Estimated by a model fitted to DFT

Task: estimate the estimated HSE06 result for a Mg–Mo defect pair (Mg_Si–Mo_Si) in sinoite (Si2N2O) (remark: shallow levels aren't counted).
Answer: (+/0) thermodynamic transition level above the valence band edge 1.03 eV